Estimates, from a fitted model

# ML-estimated E_g [eV]
Zn13Cd3Te13S3: 2.04
BaAgSbSe$_3$: 1.57
KGaS$_2$: 3.65
MgS$_2$: 3.41
Rb$_2$Pb$_{0.2}$Ge$_{0.8}$B$_4$O$_9$: 3.97
Ca0.99Cd0.01F2: 10.98
Tl$_{0.1}$Ga$_{1.9}$O$_3$: 4.44
AlSeI: 3.46
CdIr2S4: 1.39
SrZn0.4Hg1.6N2: 0.92
Cs$_3$Cr$_2$Bi$_3$S$_{12}$: 1.10
K$_3$In$_7$SnS$_{13}$: 2.41
Ca(SbS$_2$)$_2$: 1.68
Ba$_{1.812}$F$_{0.8}$H$_{1.818}$Br (No. 164): 4.16
Ag0.06Cu1.94HgSnTe3Se: 0.47
Sr2NdSbO6: 4.03
V1.97Yb0.03S5: 0.79
Al$_{0.93}$Ga$_{0.07}$N: 5.80
Na$_{0.2}$Cu$_{0.8}$BS$_2$: 2.70
TlFeO2: 2.19
CuSr(WO$_4$)$_2$: 2.36
Sb$_5$ClO$_7$: 3.10
RbPbBr1.53Cl1.47: 2.81
Rh$_{0.1}$Ru$_{0.9}$S$_{1.92}$: 1.25
SiSn$_2$Se$_4$: 1.57
Ba$_4$NaSb$_5$S$_6$O$_7$: 2.31
Pnma Gd2InCoO6: 2.36
Sr$_4$Dy$_6$O$_{13}$ (No. 38): 5.30
Zn$_5$(Ga$_2$Se$_5$)$_2$: 2.37
NiAg$_3$Te$_2$: 0.17
Ag$_6$AsSe$_5$Cl: 1.11
Pt$_{0.02}$Pd$_{0.98}$S$_2$: 0.69